Estimated by a model fitted to DFT

* Pt₃Te₄(0001) on Ba₃Nb₂O₈(0001): surrogate r2SCAN+rVV10 (remark: this method failed a lab check: work of separation) interface separation energy 0.3 J m-2
* HfRu(111) on CoGa₃(111): surrogate r2SCAN+rVV10 interface separation energy 4.4 J m-2